Machine-learning estimates, not calculations

Calculations on B on In's site next to W on In's site in zinc-blende InP with ML-HSE06 yield a binding energy, neutral complex from neutral partners of 0.05 eV.
Calculations on interstitial Cu next to interstitial N in Hf0.5Zr0.5O2 in hafnia's polar orthorhombic form, with Hf and Zr in alternate (001) planes with estimated HSE06 (remark: shallow levels aren't counted) yield a +3/+2 charge-state transition energy above the VBM of 2.01 eV.
Calculations on interstitial Si atoms, q = +4 in rhombohedral YOF with ML-estimated HSE06 yield an activation energy for migration of 2.13 eV.
With estimated HSE06, we obtain for one W atom in place of a host Ga atom as a nearest neighbour of the V_Ga defect in wurtzite GaN an energy released by the reaction W_Ga(+1) + v_Ga(-3) → W_Ga–v_Ga(-2) of 2.06 eV.
With ML-r2SCAN, we obtain for P(Ga) diffusing via V(Ga) with charge -1 in zinc-blende GaSb a hopping barrier for long-range diffusion of 1.92 eV.
With ML-HSE06, we obtain for phosphorus on the oxygen site next to interstitial oxygen in monoclinic HfO2 a binding energy (positive if they attract) (Fermi level at mid-gap) of 2.78 eV.
With ML-r2SCAN, we obtain for interstitial Pd atoms carrying total charge +2 in β-Ga2O3 a migration energy of 0.78 eV.
With ML-predicted HSE06, we obtain for the Mo_W-Cu_i pair in 2H-WSe2 a fixed-charge binding energy for Mo_W(0) + Cu_i(0) → Mo_W–Cu_i(0) of -0.08 eV.
Calculations on interstitial H next to interstitial Li in α-quartz SiO2 in P3221 with ML-HSE06 yield a binding energy (positive if they attract) (H_i(-1) + Li_i(+1) → H_i–Li_i(0)) of 1.91 eV.
With ML-estimated HSE06, we obtain for one Cl atom in an interstitial position in the first coordination shell of the Co interstitial in zinc-blende AlAs in F-43m a binding energy (positive if they attract) (Cl_i(-1) + Co_i(+1) → Cl_i–Co_i(0)) of 0.81 eV.
With surrogate r2SCAN, we obtain for Lu migration by the interstitial mechanism in Si in Fd-3m (diamond-cubic, charge +3) a rate-limiting migration barrier of 1.34 eV.
Calculations on Si on C's site next to Zn on C's site in cubic diamond (C) with ML-estimated HSE06 yield a neutral complex dissociation energy of 1.79 eV.